crystal; symmetry; system; functional; E_f (close antisite pair) [eV]
MoHfO4; No. 109; Mo–Hf antisite pair, charge: 0; ML-r²SCAN; 0.1
Ga2Ca3S6; No. 166; Ca–Ga antisite pair, charge: 0; ML-r2SCAN+rVV10; 1.4
HgBe3Mg8Se12; No. 33; Hg–Mg antisite pair, charge: 0; ML-r²SCAN; -0.1
BRhO3; No. 62; B–Rh antisite pair, charge: 0; ML-r²SCAN; 4.5
ZnCaGe; No. 194; Ge–Zn antisite pair, charge: 0; ML-r²SCAN; 1.1
InTiCu2; No. 84; Cu–In antisite pair, charge: 0; ML-r²SCAN; 1.3
Ca2GeO4; Pnma; Ca and Ge on each other's sites, charge: 0; ML-r²SCAN; 4.0
Fe4W5Nb; No. 123; Nb–W antisite pair, charge: 0; ML-r²SCAN; -0.4
NiLi3F6; No. 189; Li–Ni antisite pair, charge: 0; ML-r2SCAN+U; 1.4
CaMgAsF; I-4m2; As and Mg on each other's sites, charge: 0; ML-r²SCAN; 4.7
NbAg2O3; No. 147; Ag–Nb antisite pair, charge: 0; ML-r²SCAN; 3.3
ordered FeSe0.5S0.5; No. 11; S–Se antisite pair, charge: 0; ML-r2SCAN+rVV10; 0.2